Estimated by a model fitted to DFT

compound; functional; remark; interfacial work of separation [J m-2]
C2/m AlNbO4(001) on Pnma CuSbS2(001); surrogate r²SCAN+rVV10; -; 0.37
YbPd(111)/fcc Co(100) stack; surrogate r²SCAN+rVV10; -; 2.69
P21/m HfTe3(001) on F-43m CdSe(100); surrogate r²SCAN+rVV10; this method failed a lab check: work of separation; 0.32
Cd(10-11)/TiN(100) stack; surrogate r²SCAN+rVV10; -; 0.99